Estimates for ideal, clean interfaces

Calculations on the Au(110)/Ba3SnO(100) interface with surrogate r2SCAN+rVV10 yield a work of separation of 1.95 J/m². Calculations on Pa-3 PdSb2(100) on I4/m Ti4O5(001) with surrogate r2SCAN+rVV10 yield a work of separation of 1.4 J/m². With surrogate r2SCAN+rVV10, we obtain for Re(0001)/CaO(110) (remark: this method failed a lab check: a work of adhesion's change between two substrates) a work of separation of 1.65 J/m². Calculations on Pnma CoB(001) on C2/c LiTa3O8(010) with surrogate r2SCAN+rVV10 (remark: this method failed a lab check: work of separation) yield a work of separation of 1.8 J/m². With surrogate r2SCAN+rVV10, we obtain for Pm-3m YbIn(111) on Pm-3m ZrRu(111) a work of separation of 3.36 J/m². With surrogate r2SCAN+rVV10, we obtain for P4/mmm FePt(001) on I41/a SrMoO4(001) (remark: this method failed a lab check: work of separation) a work of separation of 1.47 J/m². With surrogate r2SCAN+rVV10, we obtain for the Sb(0001)/TiW(111) [bcc (111)] interface a work of separation of 3.08 J/m². Calculations on P-3m1 Ag2F(01-11) on F-43m TaRuSb(110) with surrogate r2SCAN+rVV10 (remark: this method failed a lab check: work of separation) yield a work of separation of 2.23 J/m².